At the ML-r2SCAN with HSE06's shift level, glassy ZrO₂–SrO (87 mol% ZrO₂, 13 mol% SrO) (remark: a learned potential made the glass; this method failed a lab check) shows a predicted Tauc gap of 5.16 eV.

At the ML-r²SCAN level, N2 Sc1 Ti1(105) surface (I4₁/amd) shows a surface energy of 1.80 J/m².

At the ML-r²SCAN level, Bi3 Cl4 Gd1 O4 (P1̄) (T = 300 K) shows an isotopically pure lattice thermal conductivity of 2.17 W/(m K).

At the ML-r2SCAN+rVV10 level, UC5O6N2H2 (C2/c) shows a predicted band gap of 2.36 eV.

According to ML-r2SCAN+rVV10, the (001) surface of FeScSe3 (C2/m) has an ionization potential of 5.90 eV.

At the ML-HSE level, Er2ZrS5 (Pnma) shows an electronic permittivity of 7.70.

At the ML-r2SCAN+rVV10 level, the Ti(0001)/SnF₄(001) interface (remark: this method failed a lab check) shows a work of separation of 4.86 J/m².

According to ML-r2SCAN with HSE06 band edges, Sr substituting for Ag in Ag2 B1 O4 Y1 (P1̄) (remark: further charges may be stable) has a transition level above valence band (+1/0) of 2.42 eV.

According to ML-r²SCAN, a neutral Ac-site vacancy in Ac6 O12 W1 (R3̄) (Ac-rich conditions) has a defect formation energy of 12.01 eV.

According to ML-r²SCAN, B8 Cu2 Lu6 Mo1 O26 (P2₁/c) has an energy of formation of -2.91 eV per atom.

At the ML-r²SCAN level, glassy Si₀.₇₄Zr₀.₂₆O₀.₆₉N₀.₈₈ (remark: a learned potential made the glass) shows a static dielectric constant of 10.9.

According to ML-HSE, glassy SrO–MgO–SiO₂ (49 mol% SrO, 29 mol% MgO, 22 mol% SiO₂) (remark: a learned potential made the glass) has a predicted gap with tail states of 4.67 eV.